Machine-learning estimates, not calculations

Calculations on PbFCl-type LaSF(001) with a L12 VRh₃(110) overlayer with ML-r2SCAN+rVV10 (remark: this method failed a lab check: work of separation) yield a work of separation of 2 J/m².